These notes report only estimates from a machine-learned model of what the named methods would give, not calculations or measurements. Some random noise has been added.

At the surrogate HSE level, the association energy (neutral pair from neutral constituents, positive = bound) for a Sn_Hf-Cl_O pair in hafnon (HfSiO4) is about 1.38 eV.
When a pair made of interstitial Al and interstitial Au in Ge is treated with surrogate HSE, the binding energy (neutral pair from neutral constituents, > 0 is attractive) is 1.5 eV.
In the surrogate r²SCAN description of an interstitial copper atom at the plane of contact between Al and Ge(100) (remark: an idealized interface), the segregation energy (energy change on moving the dopant from inside the semiconductor to its most stable interface site) is -1.9 eV.
The value we adopt for the surrogate r²SCAN interface segregation energy (lowest-energy interface site minus semiconductor bulk site) of molybdenum at an interstitial site at the interface of Ti on Ge(100) (remark: an idealized interface) is -3.6 eV.
Surrogate HSE | vanadium in an interstitial position paired with palladium on a lattice site in Ge | complex binding energy for neutral pair from neutral constituents (positive means attraction) | about 2.1 eV
The short answer is that the surrogate HSE binding energy (positive if they attract) (between neutral defects) for substitutional Re on the Ge site complexed with substitutional Pd on the Ge site in zinc blende SiGe (F-43m, ordered alloy phase) is 0.28 eV.
In surrogate r²SCAN, the relaxed work of separation (impurity left on the energetically preferred surface) associated with an interface holding carbon at 9.3 atoms per nm² between Ag(111) and Al-terminated Ti2AlC(0001) (211 MAX structure) (remark: not checked against measurements) is 0.6 J m⁻².
For a complex of the gallium-on-W substitution and a single germanium atom replacing W at nearest-neighbour separation in single-layer WSe2, surrogate HSE gives the neutral complex binding energy as 1.5 eV.
System: a Cu_Ge-Al_i pair in zincblende SiGe (modeled as an ordered alloy); functional: surrogate HSE; E_b for neutral defects (energy released on pairing): 3.0 eV.
At the surrogate r2SCAN+rVV10 level, the relaxed separation work (lower of the values for leaving the impurity on the film or on the substrate) for the Be(0001)/NiSi2(110) (fluorite structure) boundary decorated with 9.8e14 atoms/cm² of fluorine (remark: this method has passed no lab check, and failed one on pairs that react) is 1.3 J m⁻².
According to surrogate r²SCAN, the bulk-to-interface transfer energy (dopant energy at the best interface site minus that in the semiconductor) for a single zirconium interstitial at the interface of SiGe(100) with an overlayer of Y2Au (remark: an idealized interface) equals -1.89 eV.
Density functional theory with surrogate r2SCAN+rVV10 puts the relaxed adhesion energy (work per area to split the interface, minimized over which surface keeps the impurity) for the Y(0001)/ZrO2(001) (tetragonal zirconia structure) interface after the addition of 7.0e14 atoms/cm² of boron (remark: this method failed a lab check: a work of adhesion's change between two substrates) at 1.8 J m⁻².
With surrogate r²SCAN, the bulk-to-interface segregation energy for interstitial niobium placed at the amorphous Sc0.8Y0.2O1.5-on-Si(100) interface (remark: an idealized interface; a learned potential made the glass) is -0.1 eV.
At the surrogate HSE level, the binding energy (positive if they attract) (between neutral defects) for the Cl–Mn complex (Cl(Ge)–Mn(Ge)) in α-Ge is 1.0 eV.
